Task: estimate the ML-r2SCAN meta-GGA result for B in Al at 900 K.
Answer: grain boundary segregation free energy -0.75 eV

Task: estimate the ML-r2SCAN meta-GGA result for Br in Pt at 600 K.
Answer: grain boundary segregation free energy -0.99 eV

Task: estimate the ML-r2SCAN meta-GGA result for Tl3BiF6 in P21/c, no. 14.
Answer: incompressibility 26.3 GPa

Task: estimate the ML-r2SCAN+U result for Sr3VNiSe2O10 in Pnma, no. 62.
Answer: electron band mass 8.9 m_e